Rough figures, taken from calculations and perturbed at random.

At the approximate r2SCAN level, the segregation energy from bulk In₀.₅Al₀.₅As for S_As or S_P at the In₀.₅Al₀.₅As/InP(001) interface (1.43×10¹⁴ cm⁻²) is about -0.03 eV.
For reference, the approximate HSE06 Eb (C_B⁰ + S_N⁺¹ → (C_B–S_N)⁺¹, > 0 is attractive) for a pair made of a C dopant on a B site and a S dopant on a N site (C_B–S_N) in c-boron nitride (remark: C_B–S_N can rearrange into a lower defect) is 0.95 eV.
For the metastable (+2/+1) double donor level below the conduction band for a pair made of an O interstitial and an O interstitial (Oᵢ–Oᵢ) in 4H-carborundum (remark: O_i–O_i(+2) can rearrange into a lower defect), the approximate HSE06 value is about 2.68 eV.
[approximate r2SCAN] The energy of the lowest-lying structure found with net charge -1 and pair distance 4.45 Å, referenced to the closest pair for a pair made of a F dopant on an O site and a Sr dopant on a Hf site (F_O–Sr_Hf) in monoclinic hafnium zirconate (Pc, ordered mixed crystal) is about 0.70 eV.
If you need the change in the band offsets of Al₀.₅Ga₀.₅As relative to GaAs for Sc_Al or Sc_Ga at the Al₀.₅Ga₀.₅As/GaAs(001) interface (1.56×10¹⁴ cm⁻²), approximate r2SCAN gives about 0.03 eV.
The Eb (neutral pair from neutral constituents, > 0 is attractive) for a pair made of an Al dopant on a Ga site and a C dopant on a N site (Al_Ga–C_N) in wurtzite gallium mononitride (P6₃mc), according to approximate HSE06, is -0.4 eV.
If you need the Eb (neutral pair from neutral constituents, > 0 is attractive) for a pair made of a C-on-Si antisite and a P dopant on a Si site (C_Si–P_Si) in 3C-carborundum, approximate HSE06 gives 0.02 eV.
In approximate r2SCAN+rVV10 with HSE06 band edges, the Ec(WSTe) - Ec(HfNBr) associated with a WSTe/HfNBr heterobilayer is 1.1 eV.
Question: For a pair made of an O dopant on a F site and an O dopant on a F site (O_F–O_F) in cubic calcium difluoride (remark: the host may rearrange around O_F(+1)), what is the Eb (O_F⁰ + O_F⁺¹ → (O_F–O_F)⁺¹, > 0 is attractive) in approximate HSE06? Answer: 3.85 eV.
Approximate r2SCAN+rVV10 separation work for the Sr₃P₂O₈(0001)/BaPdS₂(110) interface: about 0.69 J m⁻².
For a BiOCl/WTeS heterobilayer, approximate r2SCAN+rVV10 with HSE06 band edges gives the Ec(BiOCl) - Ec(WTeS) as about -0.28 eV.
Note that the approximate HSE06 + SOC Ec(Zn₀.₀₆₂₅Cd₀.₉₃₇₅S) - Ec(MgS₀.₄₃₇₅Se₀.₅Te₀.₀₆₂₅) for the MgS₀.₄₃₇₅Se₀.₅Te₀.₀₆₂₅–ZnₓCd₁₋ₓS (x = 0.0625) heterointerface grown on Zn₀.₀₆₂₅Cd₀.₉₃₇₅S(001) is about -1.01 eV.
Estimated Ev(Ag₂O) - Ev(GaP) for Pn-3m Ag2O(110) on F-43m GaP(110) (approximate r2SCAN+rVV10 with HSE06 band edges): -0.61 eV.
